Estimated by a model fitted to DFT

[surrogate r²SCAN+rVV10] Ce(001) on B-ended Mo2B(001) (CuAl2 structure) (remark: this method has passed no lab check, and failed one on pairs that react): work of separation = 3.64 J/m²
[surrogate r²SCAN+rVV10] Fe4N(100)/B6O(0001) interface (remark: this method failed a lab check: work of separation): work of separation = 4.03 J/m²